Surrogate-model predictions for materials that may not exist:

[ML-r2SCAN] Al₅Sb₃₅As₈C₂₄ (Cmmm): bare plasma frequency ωpl = 1.67 eV
[ML-r2SCAN] cerium iron silicide Ce₃FeSi (Pm-3m): bare plasma frequency ωpl = 2.97 eV
[ML-r2SCAN] Sc2Zn3Cu3O4 (P4/mmm): bare plasma frequency ωpl = 4.18 eV
[ML-r²SCAN+rVV10] cadmium mercury antimonide CdHgSb₄ (C2/c): bare plasma frequency ωpl = 2.32 eV
[ML-r2SCAN] LaPd7Ge2 (I4/mmm): bare plasma frequency ωpl = 3.93 eV
[ML-r2SCAN] Ni₉Al₆Ga₂Sn intermetallic (P6/mmm): plasma energy ħω_p (r2SCAN) = 4.87 eV
[ML-r2SCAN] NbNi₄Ir intermetallic (F-43m): bare plasma frequency ωpl = 3.00 eV
[ML-r2SCAN] Co₂ZrSn intermetallic (P4/mmm): bare plasma frequency ωpl = 3.23 eV